Surrogate-model predictions for known or invented materials (not simulated directly):

ML-DFT-r2SCAN run on tetragonal Mn3Ge (210) surface in #86 finished: workfunction = 4.18 eV
ML-DFT-r2SCAN run on tetragonal Sc2Cu2In in #127, Cu–In antisite pair, charge: 0 finished: swap energy ΔE_swap for two nearby atoms = 1.32 eV
ML-DFT-PBEsol run on tetragonal LaIr2Ge2 in #129 finished: ρ(300 K) = 56 uOhm cm
ML-r2SCAN with HSE06's shift run on amorphous Zr69Zn14Ir10Ca7 oxide (remark: a learned potential made the glass; this method failed a lab check) finished: predicted Tauc gap energy ET = 4.31 eV
ML-r2SCAN+rVV10 run on monoclinic Be2Zn3Hg3Se4S4 in #3 finished: shear modulus G = 26.9 GPa
ML-DFT-r2SCAN run on orthorhombic KMgNbO4 in #33 finished: formation energy from the elements = -2.75 eV atom⁻¹
ML-DFT-r2SCAN run on tetragonal CsRbCo4P8 in #139 finished: shear modulus G = 50 GPa
ML-DFT-r2SCAN run on Ir6MnGa5 in P2/m finished: formation energy from the elements = -0.48 eV atom⁻¹